Output of a DFT surrogate for real and hypothetical materials (not simulated directly).

At the ML-r2SCAN0 level, GdBO3 (space group R-3c) shows an electronic contribution to the dielectric constant of 3.07.
According to ML-hybrid DFT (HSE06), Mg3Mn2Ge5O15 (space group C2, #5) has an electronic contribution to the dielectric constant of 3.26.
According to ML-hybrid DFT (HSE06), ordered Sr0.5Ca0.5O (space group Pnma, #62) has an electronic contribution to the dielectric constant of 3.36.
According to ML-DFT (r2SCAN), ordered Ba0.25Sr0.75SbSe2F (space group P1, #1) has an electronic contribution to the dielectric constant from r2SCAN of 7.85.
According to ML-DFT (r2SCAN), Pb3GeS4 (space group Pm, #6) has an electronic contribution to the dielectric constant from r2SCAN of 11.2.
According to ML-DFT (r2SCAN), La2S4O15 (space group P21/c) has an electronic contribution to the dielectric constant from r2SCAN of 2.67.
According to ML-hybrid DFT (HSE06), SrLaF5 (space group P4/mmm, #123) has an electronic contribution to the dielectric constant of 2.44.
At the ML-hybrid DFT (HSE06) level, Sr3Si2O7 (space group Ima2, #46) shows an electronic contribution to the dielectric constant of 2.69.
According to ML-hybrid DFT (HSE06), CaBiF5 (space group C2/c, #15) has an electronic contribution to the dielectric constant of 2.43.
According to ML-DFT (r2SCAN), DyGd3O6 (space group R3) has an electronic contribution to the dielectric constant from r2SCAN of 4.07.
At the ML-hybrid DFT (HSE06) level, SrNi2O3 (space group Pcca, #54) shows an electronic contribution to the dielectric constant of 4.41.
At the ML-hybrid DFT (HSE06) level, Sb2O2S (space group P-1, #2) shows an electronic contribution to the dielectric constant of 6.14.
According to ML-HSE06, on the structure from r2SCAN, Na3Mg6Al(AsO4)6 (space group R-3c, #167) has an optical dielectric constant ε∞ calculated with HSE06 of 2.76.
According to ML-hybrid DFT (HSE06), ordered CdSiAs1.5P0.5 (space group C2, #5) has an electronic contribution to the dielectric constant of 10.1.
At the ML-DFT (r2SCAN) level, Sr2HfO4 (space group C2/m) shows an electronic contribution to the dielectric constant from r2SCAN of 3.62.
According to ML-DFT (r2SCAN), Zn2SnS4 (space group I-42m) has an electronic contribution to the dielectric constant of 5.58.
At the ML-DFT (r2SCAN) level, Sr3HfTi2O9 (space group P-3m1, #164) shows an electronic contribution to the dielectric constant of 5.05.
At the ML-hybrid DFT (HSE06) level, ordered Rb0.5Li0.5H (space group Pnma, #62) shows an electronic contribution to the dielectric constant of 2.80.
According to ML-PBEsol+U, SrCoO3 (space group P63/mmc) has an electronic contribution to the dielectric constant of 7.50.
According to ML-DFT (r2SCAN), Ba2Mg5Si8O22F2 (space group C2/m, #12) has an electronic contribution to the dielectric constant of 2.62.
According to ML-DFT (r2SCAN), Cs2NaBiBr6 (space group Fm-3m, #225) has an electronic contribution to the dielectric constant from r2SCAN of 3.39.
According to ML-DFT (r2SCAN), Sr5GeP2 (space group C2) has an electronic contribution to the dielectric constant of 10.1.
According to ML-r2SCAN+U and HSE06, RbFe(CrO4)2 (space group P-3) has an electronic contribution to the dielectric constant of 3.58.
At the ML-hybrid DFT (HSE06) level, Cs4Ba3Mn7V4O24 (space group Fd-3m, #227) shows an electronic contribution to the dielectric constant of 4.46.